Surrogate-model predictions

Calculations on the monoclinic tantalum diantimonide (10-1)/hexagonal NbAu2(10-10) interface with ML-predicted r²SCAN+rVV10 yield a work of separation per unit area of 2.8 J/m^2.
Calculations on the cubic tantalum carbide (100)/bcc tantalum(110) interface with ML-predicted r²SCAN+rVV10 yield a work of separation per unit area of 4.2 J/m^2.
Calculations on the L12 CuAu3(111)/NaTl-type LiGa(111) interface with ML-predicted r²SCAN+rVV10 yield a work of separation per unit area of 1.8 J/m^2.
With ML-predicted r²SCAN+rVV10, we obtain for Pnma PtSi(101) on Fm-3m KBr(110) (remark: this method failed a lab check: work of separation) a work of separation per unit area of 0.5 J/m^2.
Calculations on the tetragonal NbPd3(101)/tetragonal AlGaAs2(100) [zincblende (110)] interface with ML-predicted r²SCAN+rVV10 (remark: this method failed a lab check: work of separation) yield a work of separation per unit area of 2.8 J/m^2.
Calculations on the cubic iridium(100)/fcc actinium(111) interface with ML-predicted r²SCAN+rVV10 yield a work of separation per unit area of 4.4 J/m^2.
Calculations on I4/mmm TiAl3(001) on Cmcm HfSi2(001) with ML-predicted r²SCAN+rVV10 yield a work of separation per unit area of 3.3 J/m^2.
Calculations on P4/mmm PdHg(110) on P6/mmm YCu5(11-21) with ML-predicted r²SCAN+rVV10 yield a work of separation per unit area of 2.6 J/m^2.
With ML-predicted r²SCAN+rVV10, we obtain for the orthorhombic titanium digermanide (001)/monoclinic indium germanate (010) interface (remark: this method failed a lab check: work of separation) a work of separation per unit area of 2 J/m^2.
Calculations on P4/mmm MnIr(112) on P4/nmm TaMoN(001) with ML-predicted r²SCAN+rVV10 yield a work of separation per unit area of 2.5 J/m^2.
Calculations on the rhombohedral zinc metagermanate (0001)/trigonal Ge2As2Te5(0001) interface with ML-predicted r²SCAN+rVV10 yield a work of separation per unit area of 0.6 J/m^2.
Calculations on the rock-salt potassium iodide (100)/hexagonal manganese telluride (0001) interface with ML-predicted r²SCAN+rVV10 yield a work of separation per unit area of 0.2 J/m^2.
With ML-predicted r²SCAN+rVV10, we obtain for the tetragonal tungsten disilicide (001)/orthorhombic platinum silicide (101) interface a work of separation per unit area of 3 J/m^2.
Calculations on yttrium(0001) deposited on sodium chloride (110) with ML-predicted r²SCAN+rVV10 (remark: this method failed a lab check: a work of adhesion's change between two substrates) yield an interface separation energy of 0.8 J/m^2.
Calculations on R-3c GaF3(01-12) on P63/mmc WSe2(0001) with ML-predicted r²SCAN+rVV10 yield a work of separation per unit area of 0.2 J/m^2.
With ML-predicted r²SCAN+rVV10, we obtain for Fm-3m CaS(100) on Fdd2 Ag2O3(010) a work of separation per unit area of 1.9 J/m^2.